Estimates for ideal, clean interfaces

1. Cmcm NbB(111) covered by P6₃/mmc Tm(0001): surrogate r²SCAN+rVV10 work of separation 3.55 J m⁻²
2. Pm3̄m YbHg(110) covered by Immm Nb₃B₄(101): surrogate r²SCAN+rVV10 work of separation 2.67 J m⁻²
3. P6₃/mmc Ti₂GaC(0001) covered by Fm3̄m ZrB₁₂(100): surrogate r²SCAN+rVV10 work of separation 5.07 J m⁻²
4. R-3m LiPb(01-12) on Pm-3m TlBr(110): surrogate r²SCAN+rVV10 (remark: this method failed a lab check: work of separation) work of separation 0.48 J m⁻²
5. R3̄m Ba₃Nb₂O₈(0001) covered by P6₃mc AlN(101̄0): surrogate r²SCAN+rVV10 work of separation 1.83 J m⁻²
6. R32 Ni3Se2(11-20) on P-4m2 AlGaAs2(001) [zincblende (100)]: surrogate r²SCAN+rVV10 (remark: this method failed a lab check: work of separation) work of separation 2.04 J m⁻²
7. Pm-3m ScRh3(100) on R-3m CdCl2(0001): surrogate r²SCAN+rVV10 (remark: this method failed a lab check: work of separation) work of separation 0.6 J m⁻²
8. Ca(111) on NiSi(210): surrogate r²SCAN+rVV10 (remark: this method has passed no lab check, and failed one on pairs that react) work of separation 2.6 J m⁻²
9. Cmce KO(110) covered by Cmc2₁ MoP₂(010): surrogate r²SCAN+rVV10 (remark: this method failed a lab check: work of separation) work of separation 0.9 J m⁻²
10. Fm3̄m Yb(111) covered by C2/m TiO(201̄): surrogate r²SCAN+rVV10 work of separation 1.43 J m⁻²
11. Ir(111) on ZnO(11−20) (wurtzite structure): surrogate r²SCAN+rVV10 (remark: this method failed a lab check: a work of adhesion's change between two substrates) work of separation 1.53 J m⁻²
12. Im3̄m W(110) covered by Pmmn CuTe(001): surrogate r²SCAN+rVV10 work of separation 1.76 J m⁻²